Estimated by a model fitted to DFT

1. HfO2 (#29), Co interstitial adjacent to La on the Hf site: surrogate HSE06 hybrid DFT pairing energy (positive means attraction) for La_Hf′ + Co_i^{•} -> (La_Hf-Co_i)^{×} 0.45 eV